According to ML-r2SCAN, Hf7Zr3Si3As7Se4 (I4/mmm) has a plasma energy in r2SCAN of 3.7 eV. At the ML-r2SCAN, from the Fermi surface level, Zn3Hg (Pnma) shows a mean plasma frequency of 6.4 eV. At the ML-r2SCAN level, CrFeRh6 (P4/mmm) shows a plasma frequency of 5.2 eV. At the ML-r2SCAN+U+rVV10 level, TlV2Br6 (C2/m) shows a plasma frequency of 0.5 eV. At the ML-r2SCAN level, Cu6PdSi2 (C2/m) shows a plasma frequency of 6.4 eV. According to ML-r2SCAN, SrYSc5Co2P8 (Cm) has a plasma frequency of 2.0 eV. According to ML-r2SCAN, Co3Sn4HgPdAu2 (C2/m) has a plasma frequency of 3.3 eV. According to ML-r2SCAN, Sc4TaN5 (C2/m) has a plasma energy in r2SCAN of 5.0 eV. According to ML-r2SCAN, LaY7Sb2Ru2 (C2/m) has a plasma frequency of 1.8 eV. At the ML-r2SCAN level, CaZr2ScCd2Ni2 (I4mm) shows a plasma frequency of 3.0 eV. At the ML-r2SCAN level, MnBe2CrCo4Ru (Cmm2) shows a plasma frequency of 2.5 eV. According to ML-r2SCAN, VAsPd9Se4S7 (P1) has a plasma frequency of 1.0 eV. At the ML-r2SCAN level, Al10Cr2PdRh10 (F222) shows a plasma frequency of 2.5 eV. According to ML-r2SCAN, from the Fermi surface, Ba4SiI3 (P-31c) has a mean plasma frequency of 1.9 eV. At the ML-r2SCAN level, GdPt3 (Pm-3m) shows a plasma frequency of 4.9 eV. At the ML-r2SCAN level, Sc5Pt2Cu (I4/mcm) shows a plasma frequency of 2.1 eV.